Surrogate-model predictions

Task: estimate the ML-HSE06 with spin–orbit coupling result for the In0.6875Ga0.3125As0.625Sb0.375/InGaSb (In fraction 0.25) interface, strained to In0.125Ga0.875Sb (110) (remark: this method failed a lab check).
Answer: VBO (In0.6875Ga0.3125As0.625Sb0.375 − In0.25Ga0.75Sb) -0.34 eV

Task: estimate the ML-HSE06 with spin–orbit coupling result for the InAlN (In fraction 0.125)/InGaN (In fraction 0.125) interface, strained to Al0.1875Ga0.8125N (10−10) (remark: this method failed a lab check).
Answer: VBO (In0.125Al0.875N − In0.125Ga0.875N) -0.65 eV

Q: What does ML-HSE06 with spin–orbit coupling give for the InGaAs (In fraction 0.6875)/AlSb interface, strained to AlSb (001) (remark: this method failed a lab check)?
A: The VBO (In0.6875Ga0.3125As − AlSb) is 0.01 eV.

Task: estimate the ML-HSE06 with spin–orbit coupling result for Ge0.9375Sn0.0625/Cd0.25Mg0.75S0.6875Te0.3125 on In0.625Al0.375As(001) (remark: this method failed a lab check).
Answer: VBO (Ge0.9375Sn0.0625 − Cd0.25Mg0.75S0.6875Te0.3125) 1.64 eV

Task: estimate the ML-HSE06 with spin–orbit coupling result for the GaAs/InAsP (P fraction 0.8125) interface, strained to GaAs (001) (remark: this method failed a lab check).
Answer: VBO (GaAs − InAs0.1875P0.8125) 0.13 eV

Task: estimate the ML-HSE06 with spin–orbit coupling result for the InAlAs (In fraction 0.6875)/AlPSb (Sb fraction 0.0625) interface, strained to GaAs (001) (remark: this method failed a lab check).
Answer: VBO (In0.6875Al0.3125As − AlP0.9375Sb0.0625) 0.71 eV

Task: estimate the ML-HSE06 with spin–orbit coupling result for In0.125Al0.875P/In0.875Al0.125As0.8125P0.1875 on InAs(001) (remark: this method failed a lab check).
Answer: VBO (In0.125Al0.875P − In0.875Al0.125As0.8125P0.1875) -0.23 eV

Task: estimate the ML-HSE06 with spin–orbit coupling result for the GaAsSb (Sb fraction 0.9375)/InAlAs (In fraction 0.4375) interface, strained to InP (001) (remark: this method failed a lab check).
Answer: VBO (GaAs0.0625Sb0.9375 − In0.4375Al0.5625As) 1.12 eV

Q: What does ML-HSE06 with spin–orbit coupling give for the ZnSTe (Te fraction 0.3125)/SiGe (Ge fraction 0.875) interface, strained to ZnSe (001) (remark: this method failed a lab check)?
A: The VBO (ZnS0.6875Te0.3125 − Si0.125Ge0.875) is -1.09 eV.

Q: What does ML-HSE06 with spin–orbit coupling give for the AlGaAs (Al fraction 0.125)/In0.5Ga0.5As0.25P0.75 interface, strained to Si0.75Ge0.25 (001) (remark: this method failed a lab check)?
A: The VBO (Al0.125Ga0.875As − In0.5Ga0.5As0.25P0.75) is 0.21 eV.

Task: estimate the ML-HSE06 with spin–orbit coupling result for the InAlN (In fraction 0.3125)/InGaN (In fraction 0.25) interface, strained to Al0.1875Ga0.8125N (0001) (remark: this method failed a lab check).
Answer: VBO (In0.3125Al0.6875N − In0.25Ga0.75N) -0.27 eV

Q: What does ML-HSE06 with spin–orbit coupling give for the In0.25Ga0.75As0.75P0.25/AlAsSb (Sb fraction 0.25) interface, strained to InP (001) (remark: this method failed a lab check)?
A: The VBO (In0.25Ga0.75As0.75P0.25 − AlAs0.75Sb0.25) is 0.22 eV.

Q: What does ML-HSE06 with spin–orbit coupling give for the GaAsSb (Sb fraction 0.1875)/AlGaAs (Al fraction 0.4375) interface, strained to GaAs0.9375Sb0.0625 (110) (remark: this method failed a lab check)?
A: The VBO (GaAs0.8125Sb0.1875 − Al0.4375Ga0.5625As) is 0.52 eV.

Q: What does ML-HSE06 with spin–orbit coupling give for the InAlSb (In fraction 0.1875)/InGaAs (In fraction 0.3125) interface, strained to InP (001) (remark: this method failed a lab check)?
A: The VBO (In0.1875Al0.8125Sb − In0.3125Ga0.6875As) is 0.49 eV.

Task: estimate the ML-HSE06 with spin–orbit coupling result for the AlInN (Al fraction 0.375)/AlGaN (Al fraction 0.4375) interface, strained to Al0.9375Ga0.0625N (0001) (remark: this method failed a lab check).
Answer: VBO (Al0.375In0.625N − Al0.4375Ga0.5625N) 0.77 eV

Task: estimate the ML-HSE06 with spin–orbit coupling result for the GeSn (Sn fraction 0.125)/SiGe (Ge fraction 0.53125) interface, strained to Si0.34375Ge0.65625 (001) (remark: this method failed a lab check).
Answer: VBO (Ge0.875Sn0.125 − Si0.46875Ge0.53125) 0.70 eV

Q: What does ML-HSE06 with spin–orbit coupling give for the In0.875Al0.125As0.6875P0.3125/GaAsSb (Sb fraction 0.9375) interface, strained to GaAs (001) (remark: this method failed a lab check)?
A: The VBO (In0.875Al0.125As0.6875P0.3125 − GaAs0.0625Sb0.9375) is -1.00 eV.

Task: estimate the ML-HSE06 with spin–orbit coupling result for the SiGe (Ge fraction 0.71875)/Ge interface, strained to MgS0.6875Se0.3125 (001) (remark: this method failed a lab check).
Answer: VBO (Si0.28125Ge0.71875 − Ge) -0.17 eV

Q: What does ML-HSE06 with spin–orbit coupling give for the InP/Al0.6875Ga0.3125As0.625Sb0.375 interface, strained to InP (001) (remark: this method failed a lab check)?
A: The VBO (InP − Al0.6875Ga0.3125As0.625Sb0.375) is -0.51 eV.

Q: What does ML-HSE06 with spin–orbit coupling give for the ZnMgSe (Zn fraction 0.25)/ZnCdSe (Zn fraction 0.0625) interface, strained to InP (001) (remark: this method failed a lab check)?
A: The VBO (Zn0.25Mg0.75Se − Zn0.0625Cd0.9375Se) is -0.68 eV.

Q: What does ML-HSE06 with spin–orbit coupling give for the InGaAs (In fraction 0.5)/Cd0.9375Mg0.0625S0.9375Te0.0625 interface, strained to In0.875Al0.125P (001) (remark: this method failed a lab check)?
A: The VBO (In0.5Ga0.5As − Cd0.9375Mg0.0625S0.9375Te0.0625) is 1.11 eV.

Task: estimate the ML-HSE06 with spin–orbit coupling result for In0.25Ga0.75As0.25Sb0.75/In0.875Al0.125P on In0.375Al0.625As(001) (remark: this method failed a lab check).
Answer: VBO (In0.25Ga0.75As0.25Sb0.75 − In0.875Al0.125P) 1.31 eV

Task: estimate the ML-HSE06 with spin–orbit coupling result for the Al0.875Ga0.125As0.8125Sb0.1875/GaAs interface, strained to Si0.03125Ge0.96875 (110) (remark: this method failed a lab check).
Answer: VBO (Al0.875Ga0.125As0.8125Sb0.1875 − GaAs) -0.11 eV

Q: What does ML-HSE06 with spin–orbit coupling give for the InGaAs (In fraction 0.0625)/ZnCdSe (Zn fraction 0.8125) interface, strained to GaAs (001) (remark: this method failed a lab check)?
A: The VBO (In0.0625Ga0.9375As − Zn0.8125Cd0.1875Se) is 0.85 eV.

Q: What does ML-HSE06 with spin–orbit coupling give for the Al0.75Ga0.25As0.25Sb0.75/AlSb interface, strained to In0.77Ga0.23P (001) (remark: this method failed a lab check)?
A: The VBO (Al0.75Ga0.25As0.25Sb0.75 − AlSb) is -0.08 eV.

Task: estimate the ML-HSE06 with spin–orbit coupling result for the ZnS0.625Se0.125Te0.25/AlGaAs (Al fraction 0.4375) interface, strained to GaAs (001) (remark: this method failed a lab check).
Answer: VBO (ZnS0.625Se0.125Te0.25 − Al0.4375Ga0.5625As) -0.47 eV

Task: estimate the ML-HSE06 with spin–orbit coupling result for the In0.25Ga0.75As0.0625Sb0.9375/AlGaSb (Al fraction 0.625) interface, strained to Al0.0625Ga0.9375Sb (110) (remark: this method failed a lab check).
Answer: VBO (In0.25Ga0.75As0.0625Sb0.9375 − Al0.625Ga0.375Sb) 0.32 eV

Task: estimate the ML-HSE06 with spin–orbit coupling result for the Si/SiGe (Ge fraction 0.84375) interface, strained to Si (001) (remark: this method failed a lab check).
Answer: VBO (Si − Si0.15625Ge0.84375) -0.88 eV

Q: What does ML-HSE06 with spin–orbit coupling give for the AlGaAs (Al fraction 0.8125)/InAlP (In fraction 0.625) interface, strained to GaAs (001) (remark: this method failed a lab check)?
A: The VBO (Al0.8125Ga0.1875As − In0.625Al0.375P) is 0.18 eV.

Q: What does ML-HSE06 with spin–orbit coupling give for GaAs0.0625Sb0.9375/AlSb on CdSe(110) (remark: this method failed a lab check)?
A: The VBO (GaAs0.0625Sb0.9375 − AlSb) is 0.41 eV.

Q: What does ML-HSE06 with spin–orbit coupling give for the Al0.9375Ga0.0625As0.3125P0.6875/GaSb interface, strained to Al0.9375Ga0.0625As0.3125P0.6875 (001) (remark: this method failed a lab check)?
A: The VBO (Al0.9375Ga0.0625As0.3125P0.6875 − GaSb) is -2.04 eV.

Task: estimate the ML-HSE06 with spin–orbit coupling result for the In0.0625Al0.9375As0.3125Sb0.6875/In0.1875Al0.0625Ga0.75P interface, strained to GaAs (001) (remark: this method failed a lab check).
Answer: VBO (In0.0625Al0.9375As0.3125Sb0.6875 − In0.1875Al0.0625Ga0.75P) 0.90 eV